Estimated by a model fitted to DFT

We ran surrogate r2SCAN+rVV10 on orthorhombic Cu3Sn(001) on a cubic YSb(100) substrate and found that its W_sep is 1.13 J/m². We ran surrogate r2SCAN+rVV10 on CsCl-type SmRh(110) on a tetragonal Ag2BaGeS4(001) substrate (remark: this method failed a lab check: work of separation) and found that its W_sep is 1.56 J/m². We ran surrogate r2SCAN+rVV10 on cubic CdTe(110) on a tetragonal AlGaAs2(112) [zincblende (110)] substrate and found that its W_sep is 0.46 J/m². When hexagonal Nb4AlC3(0001) on an orthorhombic CoGe2(201) substrate is calculated with surrogate r2SCAN+rVV10, the W_sep is 4.17 J/m². When fcc Ac(100) on a cubic LaMg2(100) substrate is calculated with surrogate r2SCAN+rVV10, the W_sep is 1.51 J/m². We ran surrogate r2SCAN+rVV10 on tetragonal TiH2(101) on a cubic LaH2(111) substrate and found that its W_sep is 1.25 J/m². We ran surrogate r2SCAN+rVV10 on hexagonal ZnO(0001)A on a 4H SiC(0001)A substrate and found that its W_sep is 5.24 J/m². We ran surrogate r2SCAN+rVV10 on pyrite-type PtAs2(110) on a half-Heusler LiZnN(110) substrate and found that its W_sep is 1.26 J/m². When cubic CdS(100) on an orthorhombic OsP2(101) substrate is calculated with surrogate r2SCAN+rVV10, the W_sep is 1.59 J/m². When Pu2C3-type Y2C3(100) on a cubic Ni3Ge(100) substrate is calculated with surrogate r2SCAN+rVV10, the W_sep is 3.66 J/m². We ran surrogate r2SCAN+rVV10 on Hf(0001) on SnO2(101) (rutile structure) (remark: this method failed a lab check: a work of adhesion's change between two substrates) and found that its W_sep is 6.22 J/m². We ran surrogate r2SCAN+rVV10 on face-centered cubic Ni(100) on a cubic NaCl(100) substrate (remark: this method failed a lab check: work of separation) and found that its W_sep is 0.51 J/m². When hexagonal Mg(0001) on a hexagonal BaAgSb(0001) substrate is calculated with surrogate r2SCAN+rVV10 (remark: this method failed a lab check: work of separation), the W_sep is 0.38 J/m². We ran surrogate r2SCAN+rVV10 on cubic RhSi(110) on a rhombohedral NaYS2(10-14) substrate (remark: this method failed a lab check: work of separation) and found that its W_sep is 0.75 J/m². When bcc Nb(110) on an orthorhombic Cu2GeTe3(121) substrate is calculated with surrogate r2SCAN+rVV10, the W_sep is 2.65 J/m². We ran surrogate r2SCAN+rVV10 on Pd(111) on Ti-terminated Ti5Si3(0001) (Mn5Si3 structure) (remark: this method has passed no lab check, and failed one on pairs that react) and found that its W_sep is 4.66 J/m².